Estimates for ideal, clean interfaces

Q: What does ML-predicted r2SCAN+rVV10 give for Fe(110) [Im-3m] on NbP(101) [I4_1md]?
A: The W_sep is 4.07 J m-2.

Task: estimate the ML-predicted r2SCAN+rVV10 result for Pm-3m ThTe(110) on F-43m AlAs(110) (remark: this method failed a lab check: work of separation).
Answer: W_sep 1.41 J m-2

Task: estimate the ML-predicted r2SCAN+rVV10 result for Ni(100) [Fm-3m] on Li3PO4(110) [Pnma] (remark: this method failed a lab check: work of separation).
Answer: W_sep 0.79 J m-2

Task: estimate the ML-predicted r2SCAN+rVV10 result for YbIn(111) [Pm-3m] on Ti2O3(11-20) [R-3c].
Answer: W_sep 1.73 J m-2

Q: What does ML-predicted r2SCAN+rVV10 give for Fm-3m La(111) on Cmcm Al2TiO5(011) (remark: this method failed a lab check: work of separation)?
A: The W_sep is 1.36 J m-2.

Task: estimate the ML-predicted r2SCAN+rVV10 result for MgCu2(110) [Fd-3m] on HoN(100) [Fm-3m] (remark: this method failed a lab check: work of separation).
Answer: W_sep 1.83 J m-2

Q: What does ML-predicted r2SCAN+rVV10 give for Mo2C(010) [Pbcn] on LaSn3(110) [Pm-3m]?
A: The W_sep is 2.75 J m-2.

Task: estimate the ML-predicted r2SCAN+rVV10 result for LaSe(100) [Fm-3m] on NbO(100) [Pm-3m].
Answer: W_sep 2.29 J m-2

Task: estimate the ML-predicted r2SCAN+rVV10 result for Au(100) [Fm-3m] on LaBi(100) [Fm-3m].
Answer: W_sep 1.79 J m-2

Task: estimate the ML-predicted r2SCAN+rVV10 result for Cmcm ZrSi2(010) on P42/mnm SnO2(100) (remark: this method failed a lab check: work of separation).
Answer: W_sep 3.64 J m-2

Q: What does ML-predicted r2SCAN+rVV10 give for Pt6Si5(001) [P2_1/m] on CaI2(0001) [P-3m1] (remark: this method failed a lab check: work of separation)?
A: The W_sep is 0.27 J m-2.

Task: estimate the ML-predicted r2SCAN+rVV10 result for ScF3(110) [Pm-3m] on CuCrO2(1-102) [R-3m].
Answer: W_sep 0.88 J m-2

Q: What does ML-predicted r2SCAN+rVV10 give for HfN(100) [Fm-3m] on InNbO4(010) [P2/c] (remark: this method failed a lab check: work of separation)?
A: The W_sep is 2.58 J m-2.

Q: What does ML-predicted r2SCAN+rVV10 give for MgSe(100) [Fm-3m] on NaI(100) [Fm-3m]?
A: The W_sep is 0.25 J m-2.

Q: What does ML-predicted r2SCAN+rVV10 give for HfRu(110) [Pm-3m] on Co(10-11) [P6_3/mmc]?
A: The W_sep is 4.56 J m-2.

Task: estimate the ML-predicted r2SCAN+rVV10 result for MgAu(100) [Pm-3m] on TaS2(0001) [P6_3/mmc].
Answer: W_sep 2.18 J m-2